Estimates for ideal, clean interfaces

P63/mmc Tm(10-10) on a Pm-3m LuPd(100) substrate by ML-predicted r2SCAN+rVV10 → work of separation per unit area 2.97 J/m2
P-43m Cu3VS4(110) on a Fm-3m HgF2(111) substrate by ML-predicted r2SCAN+rVV10 → work of separation per unit area 0.84 J/m2
Pm-3m PrCd(100) on a P4/nmm ZrS(001) substrate by ML-predicted r2SCAN+rVV10 → work of separation per unit area 1.4 J/m2
Fm-3m HfC(100) on a P-3m1 Ho2O2Se(01-11) substrate by ML-predicted r2SCAN+rVV10 (remark: this method failed a lab check: work of separation) → work of separation per unit area 1.05 J/m2
P63mc CdBr2(0001) on an I41/amd Mg2NF(101) substrate by ML-predicted r2SCAN+rVV10 → work of separation per unit area 0.35 J/m2
R-3m KSmS2(0001) on a R3m MoS2(0001) substrate by ML-predicted r2SCAN+rVV10 → work of separation per unit area 0.25 J/m2
K(110)/rutile-type IrO2(101) stack by ML-predicted r2SCAN+rVV10 (remark: this method has passed no lab check, and failed one on pairs that react) → interface separation energy 1.54 J/m2
Fm-3m HfO2(111) on an I4/mmm Cs2HgO2(110) substrate by ML-predicted r2SCAN+rVV10 → work of separation per unit area 0.76 J/m2
Pnma Nb2C(100) on an Im-3m W(110) substrate by ML-predicted r2SCAN+rVV10 → work of separation per unit area 4.02 J/m2
Pm-3m TlCl(110) on a P21/m Bi2In4S9(001) substrate by ML-predicted r2SCAN+rVV10 → work of separation per unit area 0.59 J/m2
Pnma LaLuO3(100) on a F-43m CdS(100) substrate by ML-predicted r2SCAN+rVV10 → work of separation per unit area 0.8 J/m2
Pd(001) on Zr-ended SrZrO3(010) (orthorhombic perovskite structure) by ML-predicted r2SCAN+rVV10 (remark: this method failed a lab check: a work of adhesion's change between two substrates) → interface separation energy 1.46 J/m2
Pbcn W2C(010) on a Pm-3m TbHg(110) substrate by ML-predicted r2SCAN+rVV10 → work of separation per unit area 3.6 J/m2
I41md NbAs(101) on Pm-3m TiRu(110) by ML-predicted r2SCAN+rVV10 → work of separation per unit area 3.63 J/m2
Pm-3m PbTiO3(100) on Fm-3m YN(100) by ML-predicted r2SCAN+rVV10 → work of separation per unit area 1.41 J/m2
P-3m1 PtTe2(0001) on an I4/mmm Pr2O2Te(101) substrate by ML-predicted r2SCAN+rVV10 (remark: this method failed a lab check: work of separation) → work of separation per unit area 0.5 J/m2